formula, symmetry, system, theory, antisite pair formation energy (nearby sites) [eV]
Ca₉Mg₁₂SnO₂₃, "P2₁/c, #14", "calcium–magnesium anti-site defect pair, charge: 0", ML-DFT (r2SCAN), 0.00